## TiNBr (Pmmn), N vacancy
ML-hybrid DFT (HSE06) results
remark: further charges may be stable
(+/0) defect level above the top of the valence band: 1.21 eV

## MgGd2Rb2S6 (C2/m)
ML-r2SCAN+rVV10 results
estimated electronic band gap: 1.65 eV

## CuCl(110)/TlBr(110) heterostructure, coincidence cell 2
ML-r2SCAN+rVV10 with HSE06 band edges results
hole barrier from the film into the substrate: 0.74 eV

## BaLi2GeTe4 (I-42m)
ML-hybrid DFT (HSE06) results
estimated electronic band gap: 0.87 eV

## Al4CO4 (Cmc2_1), Mg-for-Al substitution
ML-r2SCAN with HSE06 band edges results
remark: further charges may be stable
(0/-) defect level above the top of the valence band: 2.51 eV

## amorphous Ni94Zr6 oxide
ML-DFT (r2SCAN) results
remark: a learned potential made the glass
zero-frequency dielectric constant: 13.3

## Al4ZnC3N6 (P1), N vacancy
ML-hybrid DFT (HSE06) results
remark: further charges may be stable
(+/0) defect level above the top of the valence band: 2.73 eV

## amorphous SiO2/HfO2 interface with 3.6×10¹⁴ gallium atoms per cm² added as an oxide layer
ML-DFT (r2SCAN) results
remark: a learned potential made the glass; this method failed a lab check; the HfO2 is largely crystalline
threshold voltage shift: 0.134 V